# Estimates from a network trained on simulations for possibly hypothetical materials

When amorphous Si₀.₅₁Sr₀.₃₁Al₀.₁₈O₀.₇N₀.₆ is calculated with ML-r2SCAN+rVV10 (remark: a learned potential made the glass), the density is 3.5 g/cm³.
When amorphous La58Ti35Y7 oxide is calculated with ML-r2SCAN+rVV10 (remark: a learned potential made the glass), the density is 5.5 g/cm³.
When amorphous Si98Al2 oxynitride with 5% N is calculated with ML-r2SCAN+rVV10 (remark: a learned potential made the glass), the density is 2.3 g/cm³.
When amorphous Sb46Zr28Zn26 oxide is calculated with ML-r2SCAN+rVV10 (remark: a learned potential made the glass), the density is 5.8 g/cm³.